A fitted model's guesses for materials that may not exist (not first-principles results):

Calculations on the BaZrO₃–K₀.₅Ag₀.₅Nb₀.₇₅Sb₀.₂₅O₃ heterointerface, coherently strained to (001)-oriented LaScO₃ with an ML model of a dielectric-dependent hybrid+SOC (remark: this method failed a lab check) yield a barrier height for electrons going from BaZrO₃ to K₀.₅Ag₀.₅Nb₀.₇₅Sb₀.₂₅O₃ of -1.92 eV.
Calculations on the β-Al₀.₅In₀.₂₅Ga₁.₂₅O₃–β-Al₁.₅In₀.₂₅Ga₀.₂₅O₃ heterointerface, coherently strained to (010)-oriented β-Ga₂O₃ with an ML model of a dielectric-dependent hybrid+SOC (remark: this method failed a lab check) yield a barrier height for electrons going from β-Al₀.₅In₀.₂₅Ga₁.₂₅O₃ to β-Al₁.₅In₀.₂₅Ga₀.₂₅O₃ of 0.74 eV.
With an ML model of a dielectric-dependent hybrid+SOC, we obtain for the Sr₀.₅Ca₀.₅Zr₀.₇₅Ti₀.₂₅O₃–Ba₀.₅Pb₀.₅SnO₃ heterointerface, coherently strained to (001)-oriented SrHf₀.₇₅Ti₀.₂₅O₃ (remark: this method failed a lab check) a barrier height for electrons going from Sr₀.₅Ca₀.₅Zr₀.₇₅Ti₀.₂₅O₃ to Ba₀.₅Pb₀.₅SnO₃ of -1.35 eV.
With an ML model of a dielectric-dependent hybrid+SOC, we obtain for BiLuO3/BaZrO3 on Sr0.5Ca0.5SnO3(001) (remark: this method failed a lab check) a barrier height for electrons going from BiLuO₃ to BaZrO₃ of 0.24 eV.
With an ML model of a dielectric-dependent hybrid+SOC, we obtain for PbSnO3/PbTiO3 on NdGaO3(001) (remark: this method failed a lab check) a barrier height for electrons going from PbSnO₃ to PbTiO₃ of -0.25 eV.
Calculations on the NaTaO₃–Ba₀.₅Pb₀.₅Hf₀.₂₅Ti₀.₇₅O₃ heterointerface, coherently strained to (001)-oriented Ba₀.₅Pb₀.₅SnO₃ with an ML model of a dielectric-dependent hybrid+SOC (remark: this method failed a lab check) yield a barrier height for electrons going from NaTaO₃ to Ba₀.₅Pb₀.₅Hf₀.₂₅Ti₀.₇₅O₃ of -0.52 eV.
With an ML model of a dielectric-dependent hybrid+SOC, we obtain for the K₀.₅Na₀.₅NbO₃–Ba₀.₅Pb₀.₅Sn₀.₂₅Ti₀.₇₅O₃ heterointerface, coherently strained to (001)-oriented GdScO₃ (remark: this method failed a lab check) a barrier height for electrons going from K₀.₅Na₀.₅NbO₃ to Ba₀.₅Pb₀.₅Sn₀.₂₅Ti₀.₇₅O₃ of 0.34 eV.
Calculations on the β-(In₀.₂₅Ga₀.₇₅)₂O₃–β-AlIn₀.₂₅Ga₀.₇₅O₃ heterointerface, coherently strained to (010)-oriented β-Al₀.₇₅In₀.₅Ga₀.₇₅O₃ with an ML model of a dielectric-dependent hybrid+SOC (remark: this method failed a lab check) yield a barrier height for electrons going from β-In₀.₅Ga₁.₅O₃ to β-AlIn₀.₂₅Ga₀.₇₅O₃ of 1.02 eV.
Calculations on the β-(Al₀.₃₇₅Ga₀.₆₂₅)₂O₃–β-(Al₀.₇₅Ga₀.₂₅)₂O₃ heterointerface, coherently strained to (2̄01)-oriented β-Ga₂O₃ with an ML model of a dielectric-dependent hybrid+SOC (remark: this method failed a lab check) yield a barrier height for electrons going from β-Al₀.₇₅Ga₁.₂₅O₃ to β-Al₁.₅Ga₀.₅O₃ of 0.63 eV.
Calculations on the β-AlGaO₃–β-(Al₀.₃₇₅Ga₀.₆₂₅)₂O₃ heterointerface, coherently strained to (2̄01)-oriented β-Al₁.₂₅Ga₀.₇₅O₃ with an ML model of a dielectric-dependent hybrid+SOC (remark: this method failed a lab check) yield a barrier height for electrons going from β-AlGaO₃ to β-Al₀.₇₅Ga₁.₂₅O₃ of -0.27 eV.
With an ML model of a dielectric-dependent hybrid+SOC, we obtain for the NaTaO₃–LaInO₃ heterointerface, coherently strained to (001)-oriented LaInO₃ (remark: this method failed a lab check) a barrier height for electrons going from NaTaO₃ to LaInO₃ of 1.08 eV.
Calculations on the CaZr₀.₂₅Ti₀.₇₅O₃–NaSbO₃ heterointerface, coherently strained to (001)-oriented BaTiO₃ with an ML model of a dielectric-dependent hybrid+SOC (remark: this method failed a lab check) yield a barrier height for electrons going from CaZr₀.₂₅Ti₀.₇₅O₃ to NaSbO₃ of -1.75 eV.
Calculations on the LaInO₃–PbHf₀.₅Sn₀.₅O₃ heterointerface, coherently strained to (001)-oriented Ba₀.₅Pb₀.₅Sn₀.₅Ti₀.₅O₃ with an ML model of a dielectric-dependent hybrid+SOC (remark: this method failed a lab check) yield a barrier height for electrons going from LaInO₃ to PbHf₀.₅Sn₀.₅O₃ of -1.01 eV.
Calculations on the La₀.₅Bi₀.₅Al₀.₇₅In₀.₂₅O₃–LaAl₀.₅Y₀.₅O₃ heterointerface, coherently strained to (001)-oriented Ba₀.₅Pb₀.₅Zr₀.₅Ge₀.₅O₃ with an ML model of a dielectric-dependent hybrid+SOC (remark: this method failed a lab check) yield a barrier height for electrons going from La₀.₅Bi₀.₅Al₀.₇₅In₀.₂₅O₃ to LaAl₀.₅Y₀.₅O₃ of 2.15 eV.
Calculations on the β-Al₀.₇₅In₀.₅Ga₀.₇₅O₃–β-Al₁.₂₅In₀.₅Ga₀.₂₅O₃ heterointerface, coherently strained to (2̄01)-oriented β-Al₀.₂₅Ga₁.₇₅O₃ with an ML model of a dielectric-dependent hybrid+SOC (remark: this method failed a lab check) yield a barrier height for electrons going from β-Al₀.₇₅In₀.₅Ga₀.₇₅O₃ to β-Al₁.₂₅In₀.₅Ga₀.₂₅O₃ of 0.44 eV.
With an ML model of a dielectric-dependent hybrid+SOC, we obtain for the LaGaO₃–LaAl₀.₇₅Lu₀.₂₅O₃ heterointerface, coherently strained to (001)-oriented K₀.₅Ag₀.₅NbO₃ (remark: this method failed a lab check) a barrier height for electrons going from LaGaO₃ to LaAl₀.₇₅Lu₀.₂₅O₃ of 0.73 eV.